A fitted model's guesses for possibly hypothetical materials (not first-principles results).

GaCuLiO₃ [No. 36] by ML-hybrid DFT (HSE06) => predicted E_gap 3.5 eV
ZnCa₂O₃ [No. 36], Li replacing Zn, optimal growth conditions for forming the defect by ML-r2SCAN with HSE06 band edges (remark: further charges may be stable) => defect formation energy with E_F halfway between the VBM and CBM 0.3 eV
Zn₂Ba [No. 191] by ML-r2SCAN+rVV10 => shear elastic modulus 11 GPa
two-layer Cu₂As₄Se₃Cl₂ slab by ML-r2SCAN+rVV10 (remark: this method failed a lab check) => work of separation 0.33 J/m²